Estimated by a model fitted to DFT

compound & symmetry & system & theory & result \\
\hline
monoclinic HfO2 & P21/c, #14 & W at the Hf position adjacent to Si at the O position (WHf–SiO) & surrogate DFT-HSE06 & complex binding energy (Si(O)′ + W(Hf)^{•} → (Si(O)-W(Hf))^{×}, positive means attraction) 2.4 eV \\
c-Si & - & substitutional In impurity adjacent to a substitutional Ag impurity (InSi–AgSi) & estimated DFT-HSE06 & complex binding energy (Ag(Si)^{•} + In(Si)′ → (Ag(Si)-In(Si))^{×}, positive means attraction) 1.37 eV \\